ML estimates for known or invented materials (not simulated directly).

orthorhombic Ba18Hg4Te9Se9 (P2_12_12_1); ML-r2SCAN+rVV10; pressure coefficient of the band gap dE_g/dP -46 meV/GPa
monoclinic BaCa3Ge4O12 (Pm); ML-r²SCAN; pressure coefficient of the band gap dE_g/dP 63 meV/GPa
BeTe2F10 (C2/c); ML-r2SCAN+rVV10; pressure coefficient of the band gap dE_g/dP -48 meV/GPa
tetragonal Sr3GeS (I4_1/a); ML-r2SCAN+rVV10; pressure coefficient of the band gap dE_g/dP -6 meV/GPa
HBrO2 (P42/ncm); ML-r2SCAN+rVV10; pressure coefficient of the band gap dE_g/dP -50 meV/GPa
rhombohedral GeCr3VS8 (R3m); ML-r²SCAN; pressure coefficient of the band gap dE_g/dP -11 meV/GPa
orthorhombic BiTl2OF7 (Imm2); ML-r²SCAN; pressure coefficient of the band gap dE_g/dP 5 meV/GPa
monoclinic Ag2MnGaF8 (P2/m); ML-r2SCAN+U; pressure coefficient of the band gap dE_g/dP -32 meV/GPa
monoclinic SrIn2TeO6 (C2/c); ML-r²SCAN; pressure coefficient of the band gap dE_g/dP 13 meV/GPa
monoclinic Fr2KFe(CN)6 (P2_1/c); ML-r²SCAN; pressure coefficient of the band gap dE_g/dP -29 meV/GPa
tetragonal GaAlWO6 (P4_2nm); ML-r²SCAN; pressure coefficient of the band gap dE_g/dP 1 meV/GPa
hexagonal Rb3LaSe2O9 (P6_3/mmc); ML-r²SCAN; pressure coefficient of the band gap dE_g/dP 60 meV/GPa
ZnSr3O7 (R-3); ML-r2SCAN+U; pressure coefficient of the band gap dE_g/dP 13 meV/GPa
monoclinic BiThTaO6 (P2/c); ML-r²SCAN; pressure coefficient of the band gap dE_g/dP -17 meV/GPa
rhombohedral HfSnSe3 (R-3); ML-r2SCAN+rVV10; pressure coefficient of the band gap dE_g/dP -129 meV/GPa
monoclinic Y3HfO6 (P2_1/m); ML-r²SCAN; pressure coefficient of the band gap dE_g/dP -6 meV/GPa
monoclinic CeY2SnF12 (P2/c); ML-r²SCAN; pressure coefficient of the band gap dE_g/dP -9 meV/GPa
Sr6Sn2PbI9 (P-62c); ML-r2SCAN+rVV10; pressure coefficient of the band gap dE_g/dP -62 meV/GPa
orthorhombic Ca2GeS4 (Fddd); ML-r²SCAN; pressure coefficient of the band gap dE_g/dP -13 meV/GPa
tetragonal K2CuAs2O7 (P-42_1m); ML-r²SCAN; pressure coefficient of the band gap dE_g/dP -5 meV/GPa
BaFePO4 (Cmcm); ML-r2SCAN+U; pressure coefficient of the band gap dE_g/dP -5 meV/GPa
rhombohedral Sr2BiTaO6 (R-3); ML-r²SCAN; pressure coefficient of the band gap dE_g/dP -18 meV/GPa
monoclinic TeZnO3F (P2_1/c); ML-r2SCAN+U; pressure coefficient of the band gap dE_g/dP 3 meV/GPa
MgSrZn2S4 (I-42m); ML-r²SCAN; pressure coefficient of the band gap dE_g/dP 39 meV/GPa
orthorhombic dithallium pentasulfide (Tl2S5) (P2_12_12_1); ML-r2SCAN+rVV10; pressure coefficient of the band gap dE_g/dP -39 meV/GPa
tetragonal Gd2Na2O2SeS (P4mm); ML-r²SCAN; pressure coefficient of the band gap dE_g/dP 34 meV/GPa
orthorhombic potassium triniobate (KNb3O8) (Cmcm); ML-r²SCAN; pressure coefficient of the band gap dE_g/dP 8 meV/GPa
cubic LiGdPtSn (F-43m); ML-r²SCAN; pressure coefficient of the band gap dE_g/dP 19 meV/GPa
Sr3B2N4 (P212121); ML-r²SCAN; pressure coefficient of the band gap dE_g/dP 54 meV/GPa
BaPdPt2O6 (Cmmm); ML-r²SCAN; pressure coefficient of the band gap dE_g/dP 15 meV/GPa
monoclinic C6H8KN5O2 (C2/c); ML-r2SCAN+rVV10; pressure coefficient of the band gap dE_g/dP -70 meV/GPa